Properties predicted by machine learning for materials that may not exist (not simulated directly)

- CdBi₂TeSe₃ (P1), missing cadmium atom: ML-HSE06 hybrid DFT (remark: further charges may be stable) trap level Et − Ev (0/-) 0.19 eV
- ScPSe₃S (P1̄), zinc substitutional on sulfur: ML-DD-RSH-CAM (remark: further charges may be stable) trap level Et − Ev (0/-) 1.88 eV
- Na₂HfSi₂O₇ (P1̄), niobium substitutional on silicon: ML-HSE06 hybrid DFT (remark: further charges may be stable) trap level Et − Ev (0/-) 5.38 eV
- HfO₂ (P4₂/mnm), zirconium substitutional on hafnium: ML-r2SCAN with HSE06 band edges (remark: further charges may be stable) trap level Et − Ev (0/-) 5.39 eV
- Ni₂Sc₂O₅ (C2), carbon substitutional on oxygen: ML-HSE06 hybrid DFT (remark: further charges may be stable) trap level Et − Ev (0/-) 2.28 eV
- Ge2SSe (R3m), S vacancy: ML-DD-RSH-CAM (remark: further charges may be stable) trap level Et − Ev (0/-) 0.44 eV
- Sr₄Nb₂O₉ (P6₃/m), copper substitutional on niobium: ML-r2SCAN with HSE06 band edges (remark: further charges may be stable) trap level Et − Ev (0/-) 1.68 eV
- monoclinic Nd₄Al₂O₉, missing aluminum atom: ML-r2SCAN with HSE06 band edges (remark: further charges may be stable; 4f levels left out) trap level Et − Ev (0/-) 1.99 eV
- Sr₉Cu₂Zn₄O₁₄ (C2/m), nitrogen substitutional on oxygen: ML-r2SCAN with HSE06 band edges (remark: further charges may be stable) trap level Et − Ev (0/-) 2.00 eV
- C8H12N12 (P21/c), N vacancy: ML-r2SCAN with HSE06 band edges (remark: further charges may be stable) trap level Et − Ev (0/-) 3.68 eV
- Li₈N₂Se (I4₁md), silicon substitutional on nitrogen: ML-HSE06 hybrid DFT (remark: further charges may be stable) trap level Et − Ev (0/-) 2.14 eV
- Ga₂Se₃ (Cc), rhodium substitutional on gallium: ML-DD-RSH-CAM (remark: further charges may be stable) trap level Et − Ev (0/-) 1.16 eV
- ZnSiP₂ (I4̄2d), cobalt substitutional on zinc: ML-HSE06 hybrid DFT (remark: further charges may be stable) trap level Et − Ev (0/-) 1.47 eV
- Sn(SeO₃)₂ (P2₁/c), nitrogen substitutional on oxygen: ML-r2SCAN with HSE06 band edges (remark: further charges may be stable) trap level Et − Ev (0/-) 2.30 eV
- TlBGeS3 (P21/m), Ca on B's site: ML-HSE06 hybrid DFT (remark: further charges may be stable) trap level Et − Ev (0/-) 0.09 eV
- NbPtAl (F-43m), Al vacancy: ML-r2SCAN with HSE06 band edges (remark: further charges may be stable) trap level Et − Ev (0/-) 0.45 eV
- Ca₃SnO (Pm3̄m), lithium substitutional on calcium: ML-DD-RSH-CAM (remark: further charges may be stable) trap level Et − Ev (0/-) 0.00 eV
- Ga₂SiTe (I4̄2d), missing tellurium atom: ML-r2SCAN with HSE06 band edges (remark: further charges may be stable) trap level Et − Ev (0/-) 0.65 eV
- ordered Mg₀.₅Zn₀.₅Se (Pmn2₁), antisite selenium on the zinc sublattice: ML-r2SCAN+rVV10 with HSE06 band edges (remark: further charges may be stable) trap level Et − Ev (0/-) 1.94 eV
- BaSb₂F₁₂ (P1̄), germanium substitutional on antimony: ML-DD-RSH-CAM (remark: further charges may be stable) trap level Et − Ev (0/-) 5.28 eV
- AgZn₂InTe₄ (I4̄2m), missing silver atom: ML-HSE06 hybrid DFT (remark: further charges may be stable) trap level Et − Ev (0/-) 0.03 eV
- ordered CaSnAs₀.₅P₁.₅ (C2), rhodium substitutional on tin: ML-HSE06 hybrid DFT (remark: further charges may be stable) trap level Et − Ev (0/-) 0.99 eV
- Na5Pr4Si4O16F (I-4), N on O's site: ML-HSE06 hybrid DFT (remark: further charges may be stable; 4f levels left out) trap level Et − Ev (0/-) 2.52 eV
- Mg₃ZrSi₂O₉ (Cmce), platinum substitutional on zirconium: ML-r2SCAN with HSE06 band edges (remark: further charges may be stable) trap level Et − Ev (0/-) 3.34 eV
- La₂Si₂O₇ (P1̄), bromine substitutional on oxygen: ML-HSE06 hybrid DFT (remark: further charges may be stable) trap level Et − Ev (0/-) 4.98 eV
- AgScTe₂ (I4̄2d), antisite tellurium on the scandium sublattice: ML-r2SCAN+rVV10 with HSE06 band edges (remark: further charges may be stable) trap level Et − Ev (0/-) 0.90 eV
- BaSi₇P₁₀ (P1), cobalt substitutional on barium: ML-r2SCAN with HSE06 band edges (remark: further charges may be stable) trap level Et − Ev (0/-) 0.85 eV
- ScTaO4 (P2/c), Sc on Ta's site: ML-HSE06 hybrid DFT (remark: further charges may be stable) trap level Et − Ev (0/-) 1.12 eV
- ordered Hf₀.₅Zr₀.₅O₂ (Cmmm), gallium substitutional on hafnium: ML-r2SCAN with HSE06 band edges (remark: further charges may be stable) trap level Et − Ev (0/-) 0.74 eV
- Sn₂Ge (P4₂/ncm), platinum substitutional on tin: ML-r2SCAN with HSE06 band edges (remark: further charges may be stable) trap level Et − Ev (0/-) 0.29 eV
- CdSiP₂ (I4̄2d), silver substitutional on cadmium: ML-r2SCAN with HSE06 band edges (remark: further charges may be stable) trap level Et − Ev (0/-) 0.28 eV
- YNbO₄ (P2/c), nitrogen substitutional on oxygen: ML-HSE06 hybrid DFT (remark: further charges may be stable) trap level Et − Ev (0/-) 1.86 eV